- yavapaiite-type SrGe(PO$_4$)$_2$ [#12], Ir incorporated on the Sr sublattice, in the growth that favours it most: ML-r2SCAN with HSE06 band edges (remark: further charges may be stable) formation energy (E$_F$ = E$_g$/2) 2.6 eV
- YOF(0001) with a MgCl$_2$(0001) overlayer: ML-r2SCAN+rVV10 with HSE06 band edges valence band offset (MgCl$_2$ relative to YOF) -1.7 eV
- CaPdCu [Pnma]: ML-r²SCAN ω$_p$ 4.3 eV
- double-layer YOBr: ML-r2SCAN+rVV10 (remark: this method failed a lab check) W$_{sep}$ 0.24 J/m2
- glassy bismuth zirconium gallium oxide (Zr/(Bi+Zr+Ga) = 0.29, Ga/(Bi+Zr+Ga) = 0.27): ML-r2SCAN with HSE06's shift (remark: a learned potential made the glass; this method failed a lab check) predicted optical gap E$_{opt}$ from Tauc extrapolation 3.6 eV
- amorphous Al$_{0.8}$Er$_{0.2}$O$_{1.5}$/single-layer MoS$_2$ heterojunction: ML-r2SCAN with hybrid band edges (remark: a learned potential made the glass; this method failed a lab check; 4f levels left out) electron injection barrier 2.6 eV
- Ba5Al3Zn3Ir [Pmna], (110) surface: ML-r²SCAN γ$_{surf}$ 0.5 J/m2
- Os(0001) on ReB2(10−10) (rhenium diboride structure): ML-r2SCAN+rVV10 (remark: this method failed a lab check) ideal work of separation 5.4 J/m2
- La4YBi3Te12 [R3]: ML-r2SCAN and r2SCAN+rVV10 static k value 29
- melt-quenched amorphous Fe–Ta–Cu (63 at.% Fe, 29 at.% Ta and 8 at.% Cu): ML-r²SCAN (remark: a learned potential made the glass; the modulus is about 15% above a fully relaxed glass's) Young's modulus 146 GPa
- Cs3AlO3 [P21/c]: ML-HSE clamped-ion dielectric permittivity ε(∞) 3.0
- amorphous Ge68B32 oxynitride with 47% N: ML-r2SCAN+rVV10 (remark: a learned potential made the glass) formation energy per atom -1.2 eV per atom
- orthorhombic TiAg$_4$SnO$_6$ [#36], Ag self-interstitial: ML-r2SCAN with HSE06 band edges (remark: further charges may be stable) donor level (0/1+) above E$_v$ 1.7 eV
- Al7Ga7Te10Se10 [P4mm], at 300 K: ML-r²SCAN lattice contribution to thermal conductivity in the isotopically pure limit 2.7 W m⁻¹ K⁻¹
- rhombohedral LiLuSe$_2$ [#166], Lu vacancy migration, ion charge: 1, path: the easiest: ML-r2SCAN+rVV10 on a learned potential's paths migration energy ΔE$_m$ 1.6 eV
- Zr(0001) on SiC(10$\bar{1}$0) (4H type): ML-r2SCAN+rVV10 with HSE06 band edges barrier height Φ$_{Bn}$ 1.5 eV
- (Ag,Y)O$_x$-inserted amorphous SiO$_2$/HfO$_2$ (inserted cations: 50% Ag, 50% Y): ML-r²SCAN (remark: a learned potential made the glass; this method failed a lab check; the HfO2 is largely crystalline) gate threshold voltage shift -0.85 V
- orthorhombic Li$_2$CdP$_4$O$_{12}$ [#62]: ML-r²SCAN average electron effective mass 0.6 m0
- Fm-3m HfN(100) on P42/mnm MgSb2O6(100): ML-r2SCAN+rVV10 (remark: this method failed a lab check) ideal work of separation 3.9 J/m2
- In$_{0.3125}$Al$_{0.6875}$As$_{0.625}$P$_{0.375}$/Sn$_{0.03125}$Ge$_{0.96875}$ interface on Si$_{0.75}$Ge$_{0.25}$(001): ML-HSE06 + spin-orbit coupling (remark: this method failed a lab check) valence band offset (In$_{0.3125}$Al$_{0.6875}$As$_{0.625}$P$_{0.375}$ relative to Ge$_{0.96875}$Sn$_{0.03125}$) -1.1 eV
- Y$_3$Si$_5$ deposited on AlGaN$_2$(10$\bar{1}$0): ML-r²SCAN interfacial energy per unit area (γ$_{int}$) 0.4 J/m2
- Ir [Fm-3m], dilute Cr solute: ML-r²SCAN heat of solution ΔH$_{sol}$ from the pure element -0.9 eV
- HfSi(001)/MgTe$_2$(110) contact: ML-r2SCAN+rVV10 with HSE06 band edges (remark: this method failed a lab check) barrier height Φ$_{Bn}$ 0.8 eV
- glassy aluminum niobium oxide (Nb/(Al+Nb) = 0.4): ML-r2SCAN+rVV10 (remark: a learned potential made the glass) density ρ 3.9 g cm⁻³
- hexagonal Sc$_3$Ni$_2$Ag$_3$ [#189]: ML-r²SCAN ω$_p$ 3.9 eV
- orthorhombic LaIr$_2$Pd$_2$ [#70]: ML-r²SCAN ω$_p$ 3.0 eV
- trigonal Sc$_2$S [#164]: ML-PBEsol + spin-orbit coupling bulk resistivity at room temperature 54 μΩ·cm
- Zr3TiMo4 [P4/nmm]: ML-r²SCAN predicted band gap 0.0 eV
- glassy Si$_{0.207}$C$_{0.391}$N$_{0.402}$:H (13 at.% H, ρ = 2.887 g/cm³): ML-r2SCAN+rVV10 (remark: a learned potential made the glass) formation energy per atom -0.4 eV per atom
- AlAs0.1875P0.8125/InAs0.375P0.625 on GaP(001): ML-HSE06 + spin-orbit coupling (remark: this method failed a lab check) valence band offset (AlAs$_{0.1875}$P$_{0.8125}$ relative to InAs$_{0.375}$P$_{0.625}$) -1.0 eV
- cubic Al$_2$ZnSbMo$_8$S$_{16}$ [#216]: ML-r²SCAN predicted band gap 0.1 eV
- MgGe3N2O12 [P3m1], (10-10) surface: ML-GGA-PBEsol γ$_{surf}$ 0.6 J/m2